# Output of a DFT surrogate for materials that may not exist (not first-principles results)

crystal  space group  system  theory  remark  result
MgSe2Zn  Pnma, no. 62  temperature: 300  ML-r2SCAN+rVV10  -  r2SCAN-BTE orientationally averaged lattice thermal conductivity at room temperature in the isotopically pure limit 5 W m-1 K-1
H2O4PRb  Fdd2, no. 43  -  ML-DFT-r2SCAN  -  valence-band hole effective mass 17 m₀
amorphous N71Si29 oxide  -  -  ML-r2SCAN with HSE06's shift  a learned potential made the glass; this method failed a lab check  estimated E_Tauc 4.6 eV
GeMg2Se4  Pnma, no. 62  antisite germanium on the magnesium sublattice (GeMg)  ML-DFT-HSE06  further charges may be stable  E(0/+) - E_VBM 0.8 eV
amorphous Si43Sb33P24 oxide  -  -  ML-r2SCAN+rVV10  a learned potential made the glass  mass density 3.5 g/cm^3
Cs2O12TiW3  C2, no. 5  -  ML-DFT-r2SCAN  -  valence-band hole effective mass 4 m₀
CN2Sr  R-3m, no. 166  zinc replacing strontium (ZnSr), growth conditions giving the lowest defect formation energy  ML-r2SCAN with HSE06 band edges  further charges may be stable  midgap formation energy 2.5 eV
AgCuSe4SiZn(120) surface  P2_1/c, no. 14  -  an ML model of the study of adsorption in HSE06+D4 (starting from r2SCAN's structures)  -  E_ads of CO (HSE06+D4) -0.6 eV
Mn2Cr2BrClO5  R-3m  -  ML-r2SCAN+U+rVV10  -  valence-band hole effective mass 3 m₀
GeRhSc(101) surface  Pnma, no. 62  -  ML-DFT-PBEsol  -  work function φ 3.6 eV
lithium fluoride (100) deposited on beryllium oxide (10-10)  -  -  ML-r2SCAN+rVV10 with HSE06 band edges  -  valence band offset ΔE_v (positive if lower in BeO) -2.3 eV
Al32Ge15SiS16  P-4  -  ML-r2SCAN+rVV10  -  estimated E_gap 1.3 eV
As3La4SbSe9Te3  P2_1, no. 4  -  ML-r2SCAN+rVV10  -  valence-band hole effective mass 0.8 m₀
Co2Se3(01-15) surface  R-3m, no. 166  -  ML-r2SCAN+D4  -  surface formation energy 0.7 J m-2
zircon-type O4SiZr  -  iron replacing zirconium (FeZr)  ML-PBE0  further charges may be stable  E(0/+) - E_VBM 0.4 eV
BCo2In2O9Sc  Pnma, no. 62  -  ML-DFT-r2SCAN  -  modulus of rigidity 106 GPa
C12H17Cl2NO4  P-1, no. 2  -  ML-DFT-HSE06  -  estimated E_gap 4.3 eV
C3H4KN7O  P2_1, no. 4  -  ML-r2SCAN+rVV10  -  valence-band hole effective mass 12 m₀
CuLa2Sn  Amm2, no. 38  -  ML-DFT-r2SCAN  -  K_0 53 GPa
W  Pm-3n, no. 223  dilute limit of Ru doping  ML-DFT-r2SCAN  -  impurity solution energy relative to its pure element 0.1 eV
GeIn2Se  I-42d, no. 122  hydrogen at an interstitial site (H_{i})  ML-DD-RSH-CAM  further charges may be stable  E(0/+) - E_VBM 0.5 eV
amorphous Ge60Si3Te31Ga6  -  -  an ML model of a learned potential  -  mass density 5.1 g/cm^3
In4PdSbSiZr3  P3m1, no. 156  -  ML-r2SCAN+rVV10  -  ΔE_f -0.5 eV/atom
amorphous B0.7Sc0.3O1.5 on monolayer MoTe2  -  -  ML-r2SCAN with hybrid band edges  a learned potential made the glass; this method failed a lab check  conduction band offset ΔE_c (positive if lower in MoTe2) 2.4 eV
α-Cr  -  dilute limit of Al doping  ML-DFT-r2SCAN  -  impurity solution energy relative to its pure element -0.4 eV
junction between Si1−xGex (x = 0.90625) and GaP1−xSbx (x = 0.5), (001) orientation, at the in-plane lattice constant of GaAs  -  -  ML-HSE06+SOC  this method failed a lab check  conduction band offset ΔE_c (positive if lower in Si0.09375Ge0.90625) 0.3 eV
AgNb3O8  Ibam, no. 72  lanthanum replacing silver (LaAg)  ML-DFT-HSE06  further charges may be stable  E(0/+) - E_VBM 2.9 eV
junction between MgSe1−xTex (x = 0.9375) and HgxCd1−xTe (x = 0.125), (110) orientation, at the in-plane lattice constant of MgTe  -  -  ML-HSE06+SOC  this method failed a lab check  conduction band offset ΔE_c (positive if lower in MgSe0.0625Te0.9375) -1.0 eV
cobalt disilicide (111) on a lanthanum nitride (100) substrate  -  -  ML-r2SCAN+rVV10 with HSE06 band edges  this method failed a lab check  n-type Schottky barrier height -0.4 eV
indium phosphide (110)/RhSn2 interface  -  -  ML-DFT-r2SCAN  -  interface energy E_int 0.8 J m-2
Cr14Ni7S31Ta  Fd-3m, no. 227  -  ML-DFT-r2SCAN  -  estimated E_gap 0.0 eV
body-centered cubic Ag3O4P  -  neutral oxygen monovacancy (VO), O-rich conditions  ML-DFT-HSE06  -  E_form 3.1 eV